Surrogate-model predictions

diamond-cubic Ge (space group Fd-3m), N on Ge's site next to interstitial Be by estimated HSE06 -> complex binding energy with E_F at mid-gap 2.26 eV
4H-SiC, Bi on C's site next to In on C's site by estimated HSE06 -> neutral-state association energy 1.79 eV
silicon, Si at an interstitial site in the first coordination shell of one Pd atom in place of a host Si atom by ML-estimated HSE06 -> charge-conserving binding energy for Pd_Si(-1) + Si_i(0) → Pd_Si–Si_i(-1) 2.36 eV
wurtzite BeO, Sc at a site normally held by Be as a nearest neighbour of a single Na interstitial by ML-predicted HSE06 -> binding energy evaluated at mid-gap -0.69 eV
monoclinic HfO2, Si occupying one Hf site directly beside substitutional Sc on the Hf site by estimated HSE06 -> binding energy (positive if they attract) (Sc_Hf(+1) + Si_Hf(+1) → Sc_Hf–Si_Hf(+2)) 0.48 eV
wurtzite GaN, Mn on Ga's site next to P on N's site by surrogate HSE06 -> complex binding energy, Mn_Ga(-1) + P_N(0) → Mn_Ga–P_N(-1) 0.12 eV
α-Al2O3 (space group R-3c), Y on the Al sublattice in the first coordination shell of Cl at an interstitial site by surrogate HSE06 -> binding energy evaluated at the conduction band's bottom 0.68 eV
β-Si3N4 (space group P63/m), Cd on the Si sublattice paired with a single P atom replacing Si at nearest-neighbour distance by ML-HSE06 -> neutral complex dissociation energy 4.98 eV
c-In2O3, F substituting for O next to Na at an In site by ML-estimated HSE06 -> binding energy (positive if they attract) (between neutral defects) 2.88 eV
monoclinic ZrO2 (space group P21/c), Y on Zr's site next to interstitial Na by ML-estimated HSE06 -> complex binding energy, Y_Zr(-1) + Na_i(+1) → Y_Zr–Na_i(0) 0.3 eV
bixbyite Sc2O3, Al in place of one Sc atom next to Ti substituting for Sc by ML-predicted HSE06 -> binding energy (positive if they attract) (between neutral defects) 0.07 eV
zinc-blende InP, first-neighbour pair formed by a single La atom replacing In and the B_In substitutional defect by ML-HSE06 -> complex binding energy for total charge 0 0.25 eV
rock-salt MgO, In on Mg's site next to interstitial H by ML-predicted HSE06 -> complex binding energy for total charge -1 0.44 eV
cubic BN, extra, interstitial Ni atom beside a B atom at an interstitial site by ML-predicted HSE06 -> binding energy with pair and constituents neutral 2.12 eV
tetragonal rutile SnO2, Ca on Sn's site next to Si on Sn's site by estimated HSE06 -> binding energy (positive if they attract) (between neutral defects) 1.09 eV
cubic Y2O3, Ag atom occupying an Y site paired with P in place of one Y atom by estimated HSE06 -> binding energy (positive if they attract) (Ag_Y(-2) + P_Y(-2) → Ag_Y–P_Y(-4)) -0.38 eV